# Estimates from a network trained on simulations for materials that may not exist

trigonal CaInLaMg2Te5 (P321), at 300 K; ML-r²SCAN+rVV10; isotopically pure lattice thermal conductivity 0.9 W/(m K)
rhombohedral Al3NO3 (R-3m), at 300 K; ML-r2SCAN; isotopically pure lattice thermal conductivity 43 W/(m K)
NaSbP2Se6 (P-3), at 300 K; ML-r²SCAN+rVV10; isotopically pure lattice thermal conductivity 0.7 W/(m K)
Na3SrEu2BiSb2 (Amm2), at 300 K; ML-r²SCAN+rVV10; isotopically pure lattice thermal conductivity 1.6 W/(m K)
trigonal ErO9RuV2 (P31m), temperature: 300; ML-r2SCAN; mean lattice thermal conductivity with one isotope of each element at 300 K by the Boltzmann equation in r2SCAN 2.3 W/(m K)
YCl2Br (Cmc21), temperature: 300; ML-r²SCAN+rVV10; mean lattice thermal conductivity with one isotope of each element at 300 K by the Boltzmann equation in r2SCAN 1.6 W/(m K)
tetragonal F4Na2O2W (P-4m2), at 300 K; ML-r2SCAN; isotopically pure lattice thermal conductivity 1.3 W/(m K)
In2AlAs3 (I-4m2); ML-r²SCAN+rVV10; mean lattice thermal conductivity with one isotope of each element at 300 K by the Boltzmann equation in r2SCAN 18 W/(m K)